Surrogate-model predictions

At the ML-predicted HSE level, P on Si's site next to interstitial N in α-quartz SiO2 (space group P3221) (remark: shallow levels aren't counted) shows a transition level below conduction band (0/-2) of 0.84 eV.
According to ML-estimated HSE, a nearest-neighbor Naᵢ–Hᵢ pair in theta-Al₂O₃ (remark: shallow levels aren't counted) has a transition level below conduction band (+2/0) of 2.89 eV.
At the ML-HSE level, a nearest-neighbor Vac_Ga–Sc_Ga pair in monoclinic ZnGaInO₄ (space group P2/m) (ordered alloy structure) (remark: shallow levels aren't counted) shows a transition level below conduction band (0/-3) of 1.32 eV.